Estimated by a model fitted to DFT

ML-predicted r2SCAN+rVV10 predicts that a W (110) [Im-3m]/NbAu2 (10-11) [P6/mmm] junction has an interface separation energy of 4.9 J/m².
ML-predicted r2SCAN+rVV10 gives Cmcm NiB(111) on P63/mmc Be(0001) an interface separation energy of 3.35 J/m².
ML-predicted r2SCAN+rVV10 gives a ScGe (111) [Cmcm]/HfS2 (0001) [P-3m1] junction (remark: this method failed a lab check: work of separation) an interface separation energy of 0.63 J/m².
ML-predicted r2SCAN+rVV10 gives Sr (001)/Ta2C (0001) (remark: this method has passed no lab check, and failed one on pairs that react) a work of interfacial separation per unit area of 1.87 J/m².
ML-predicted r2SCAN+rVV10 predicts that P63/mmc Ta2AlC(0001) on R-3m Ti8C5(0001) has an interface separation energy of 6.29 J/m².
ML-predicted r2SCAN+rVV10 predicts that a LaRh (010) [Cmcm]/GeTe (100) [Fm-3m] junction (remark: this method failed a lab check: work of separation) has an interface separation energy of 1.82 J/m².
ML-predicted r2SCAN+rVV10 predicts that Fd-3m Co3O4(100) on I-42d CaGeN2(001) has an interface separation energy of 3.31 J/m².
ML-predicted r2SCAN+rVV10 gives a MoN (10-11) [P63mc]/V2GaC (0001) [P63/mmc] junction an interface separation energy of 4.83 J/m².
ML-predicted r2SCAN+rVV10 gives CuAu(101) on ReB2(11−20) (rhenium diboride structure) (remark: this method has passed no lab check, and failed one on pairs that react) a work of interfacial separation per unit area of 3.34 J/m².
ML-predicted r2SCAN+rVV10 gives a MgAu (110) [Pm-3m]/Ba2PbO4 (110) [I4/mmm] junction (remark: this method failed a lab check: work of separation) an interface separation energy of 2.01 J/m².
ML-predicted r2SCAN+rVV10 predicts that a VTc (110) [Pm-3m]/Cr (110) [Im-3m] junction has an interface separation energy of 5.7 J/m².
ML-predicted r2SCAN+rVV10 gives a W (110) [Im-3m]/GaSe (0001) [P63/mmc] junction (remark: this method failed a lab check: work of separation) an interface separation energy of 0.95 J/m².
ML-predicted r2SCAN+rVV10 gives a KH (100) [Fm-3m]/Sr2Ta2O7 (010) [Cmcm] junction an interface separation energy of 0.6 J/m².
ML-predicted r2SCAN+rVV10 predicts that a Pt2Si (100) [I4/mmm]/Ni3S2 (01-12) [R32] junction has an interface separation energy of 2.96 J/m².
ML-predicted r2SCAN+rVV10 gives P63/m Nb3S4(10-10) on P63mc GaN(10-10) (remark: this method failed a lab check: work of separation) an interface separation energy of 1.37 J/m².
ML-predicted r2SCAN+rVV10 predicts that R-3m LiPb(01-12) on Pm-3m SrTiO3(110) (remark: this method failed a lab check: work of separation) has an interface separation energy of 0.95 J/m².
ML-predicted r2SCAN+rVV10 predicts that a La (0001) [P63/mmc]/Ti2GaN (0001) [P63/mmc] junction has an interface separation energy of 2.79 J/m².
ML-predicted r2SCAN+rVV10 gives an YGe (111) [Cmcm]/MgGeAs2 (100) [I-42d] junction (remark: this method failed a lab check: work of separation) an interface separation energy of 1.57 J/m².
ML-predicted r2SCAN+rVV10 gives an Os (10-11) [P63/mmc]/TiSb2 (110) [I4/mcm] junction an interface separation energy of 4.26 J/m².
ML-predicted r2SCAN+rVV10 gives Pt (001)/HfN (110) (remark: this method has passed no lab check, and failed one on pairs that react) a work of interfacial separation per unit area of 4.55 J/m².
ML-predicted r2SCAN+rVV10 predicts that a Ta2Se3 (10-1) [P21/m]/MgCu2 (110) [Fd-3m] junction has an interface separation energy of 1.21 J/m².
ML-predicted r2SCAN+rVV10 predicts that I4/mmm WSi2(110) on Fm-3m CeO2(111) (remark: this method failed a lab check: work of separation) has an interface separation energy of 1.73 J/m².
ML-predicted r2SCAN+rVV10 gives a CuInSe2 (101) [I-42d]/MgSb2O6 (101) [P42/mnm] junction an interface separation energy of 0.73 J/m².
ML-predicted r2SCAN+rVV10 gives a TiB2 (10-11) [P6/mmm]/PbTiO3 (100) [P4mm] junction (remark: this method failed a lab check: work of separation) an interface separation energy of 2.09 J/m².
ML-predicted r2SCAN+rVV10 gives an InBi (001) [P4/nmm]/ThGe (100) [Fm-3m] junction an interface separation energy of 0.85 J/m².
ML-predicted r2SCAN+rVV10 predicts that a LaMg (100) [Pm-3m]/SrTiO3 (110) [Pm-3m] junction (remark: this method failed a lab check: work of separation) has an interface separation energy of 1.73 J/m².
ML-predicted r2SCAN+rVV10 gives Pm-3m NiAl(110) on Pm-3n V3Sb(110) an interface separation energy of 4.39 J/m².
ML-predicted r2SCAN+rVV10 gives a Cu2S (102) [P43212]/BAs (111)A [F-43m] junction an interface separation energy of 0.55 J/m².
ML-predicted r2SCAN+rVV10 predicts that a CuAu3 (100) [Pm-3m]/MgSiN2 (010) [Pna21] junction (remark: this method failed a lab check: work of separation) has an interface separation energy of 1.6 J/m².
ML-predicted r2SCAN+rVV10 predicts that a RbYS2 (11-20) [R-3m]/KDyS2 (0001) [R-3m] junction has an interface separation energy of 0.41 J/m².
ML-predicted r2SCAN+rVV10 gives I4/mmm K2MgH4(001) on Fm-3m K2Se(111) an interface separation energy of 0.21 J/m².
ML-predicted r2SCAN+rVV10 predicts that an Os (0001) [P63/mmc]/K2Te (111) [Fm-3m] junction (remark: this method failed a lab check: work of separation) has an interface separation energy of 0.89 J/m².